Surrogate-model predictions

[ML-DFT-HSE06] alpha-Al2O3 (R-3c), C on Al's site next to interstitial Fe (remark: shallow levels aren't counted): (0/−1) CTL above the VBM = 5.08 eV
[ML-DFT-HSE06] sinoite (N2OSi2), C–H defect pair (C_O–H_i) (remark: shallow levels aren't counted): (−1/−3) CTL above the VBM = 6.49 eV